Estimates for ideal, clean interfaces

compound; theory; remark; W_sep [J/m^2]
ZrSi₂(021) (Cmcm)/LaCuO₂(011̄2) (R3̄m) interface; ML-predicted r2SCAN+rVV10; this method failed a lab check: work of separation; 1.38
Fm-3m LaMg3(100) on Fm-3m BaSe(100); ML-predicted r2SCAN+rVV10; this method failed a lab check: work of separation; 0.65
HoMg(110) (Pm3̄m)/Ag₂MoO₄(110) (Fd3̄m) interface; ML-predicted r2SCAN+rVV10; this method failed a lab check: work of separation; 3.48
CaTi₂O₄(001) (Cmcm)/InP(110) (F4̄3m) interface; ML-predicted r2SCAN+rVV10; this method failed a lab check: work of separation; 1.11
Fm-3m Pt(100) on F-43m AlAs(110); ML-predicted r2SCAN+rVV10; this method failed a lab check: work of separation; 3.44
Zn(0001) on SrO(001) (rock salt structure); ML-predicted r2SCAN+rVV10; this method failed a lab check: a work of adhesion's change between two substrates; 0.79
R-3 CaSnO3(10-14) on I4mm BaSrTi2O6(100) [perovskite (110)]; ML-predicted r2SCAN+rVV10; -; 1.6
zircon-type ZrSiO₄(101) with an Al(111) overlayer; ML-predicted r2SCAN+rVV10; this method failed a lab check: a work of adhesion's change between two substrates; 1.15
YPt₃(110) (Pm3̄m)/LaCu₂(0001) (P6/mmm) interface; ML-predicted r2SCAN+rVV10; -; 3.78
ScSe(100) (Fm3̄m)/BaCl₂(001) (Pnma) interface; ML-predicted r2SCAN+rVV10; this method failed a lab check: work of separation; 0.42
K2NiF4-type Sr₂TiO₄(001) with a Pb(001) overlayer; ML-predicted r2SCAN+rVV10; this method failed a lab check: a work of adhesion's change between two substrates; 0.45
BaMoO₃(110) (Pm3̄m)/Sb₂Se₃(101) (Pnma) interface; ML-predicted r2SCAN+rVV10; this method failed a lab check: work of separation; 0.68
ScGe₂(010) (Cmcm)/Au(110) (Fm3̄m) interface; ML-predicted r2SCAN+rVV10; -; 2.62
R3m MoS2(0001) on 6H SiC(0001)A; ML-predicted r2SCAN+rVV10; -; 1.15
MgAu(111) (Pm3̄m)/SrTiO₃(110) (Pm3̄m) interface; ML-predicted r2SCAN+rVV10; this method failed a lab check: work of separation; 1.13
CuAu(101) on BN(0001) (layered boron nitride structure); ML-predicted r2SCAN+rVV10; this method failed its lab check; 0.44
HfZrO₄(001) (P2₁) [ferroelectric hafnia (100)]/BaSe(100) (Fm3̄m) interface; ML-predicted r2SCAN+rVV10; -; 0.69
AlP(100) (F4̄3m)/CaCd₂Sb₂(0001) (P3̄m1) interface; ML-predicted r2SCAN+rVV10; -; 1.08
Zr₂InN(0001) (P6₃/mmc)/Mo(111) (Im3̄m) interface; ML-predicted r2SCAN+rVV10; -; 3.91
Fe(110) (Im3̄m)/CoSi₂(111) (Fm3̄m) interface; ML-predicted r2SCAN+rVV10; -; 4.14
TiB₂(101̄2) (P6/mmm)/AlB₂(101̄1) (P6/mmm) interface; ML-predicted r2SCAN+rVV10; -; 3.71
Ta₃Al₂C(100) (P4₁32)/Nb₂Se(001) (C2/m) interface; ML-predicted r2SCAN+rVV10; -; 2.38
PtSb(101̄0) (P6₃/mmc)/HfN(100) (Fm3̄m) interface; ML-predicted r2SCAN+rVV10; -; 1.59
BaS(100) (Fm3̄m)/TaON(100) (P2₁/c) interface; ML-predicted r2SCAN+rVV10; -; 0.61